Machine-learning estimates, not calculations

We ran ML-estimated r2SCAN+rVV10 on a P63cm YInO3(10-10)/I-4 ZnGa2Te4(100) stack and found that its W_sep is 0.41 J m-2.
We ran ML-estimated r2SCAN+rVV10 on a Pnma PtSi(100)/P63/mmc Er(10-10) stack and found that its W_sep is 3.79 J m-2.
When an I-43d Y2C3(110)/Pnnm Zr2Se(110) stack is calculated with ML-estimated r2SCAN+rVV10, the W_sep is 2.95 J m-2.
When a Fm-3m HoAs(100)/R3m MoS2(0001) stack is calculated with ML-estimated r2SCAN+rVV10 (remark: this method failed a lab check: work of separation), the W_sep is 0.6 J m-2.
When Pnma ScAlO3(001) on P-62m CaAgAs(10-10) is calculated with ML-estimated r2SCAN+rVV10, the W_sep is 1.08 J m-2.
When an I4/mcm W5Si3(110)/R-3c GaF3(10-14) stack is calculated with ML-estimated r2SCAN+rVV10 (remark: this method failed a lab check: work of separation), the W_sep is 1.71 J m-2.
When F-43m NiMnSb(110) on I-42d CuGaS2(110) is calculated with ML-estimated r2SCAN+rVV10 (remark: this method failed a lab check: work of separation), the W_sep is 1.12 J m-2.
When Fm-3m NdS(100) on Fm-3m Co2FeSi(100) is calculated with ML-estimated r2SCAN+rVV10, the W_sep is 2.15 J m-2.
We ran ML-estimated r2SCAN+rVV10 on Pm-3n Nb3Sn(100) on Cmcm HfSi2(010) and found that its W_sep is 4.17 J m-2.
We ran ML-estimated r2SCAN+rVV10 on a Pm-3m VTc(111)/Im-3m Cs(111) stack and found that its W_sep is 0.89 J m-2.
When Fm-3m ErAs(100) on R-3m NaYS2(0001) is calculated with ML-estimated r2SCAN+rVV10 (remark: this method failed a lab check: work of separation), the W_sep is 0.41 J m-2.
We ran ML-estimated r2SCAN+rVV10 on a P63/mmc Ti3AlC2(0001)/Fm-3m YSb(100) stack and found that its W_sep is 2.43 J m-2.
We ran ML-estimated r2SCAN+rVV10 on P4/mbm YB4(100) on P6/mmm ThNi2(0001) and found that its W_sep is 3.62 J m-2.
When P63/mcm Zr5Al3C(0001) on P63/mmc WB2(0001) is calculated with ML-estimated r2SCAN+rVV10, the W_sep is 4.8 J m-2.
We ran ML-estimated r2SCAN+rVV10 on a C2/c Pd5B2(100)/C2/m CoGe(100) stack and found that its W_sep is 3.05 J m-2.
We ran ML-estimated r2SCAN+rVV10 on Im-3m Cr(111) on Fm-3m CoSi2(111) and found that its W_sep is 3.66 J m-2.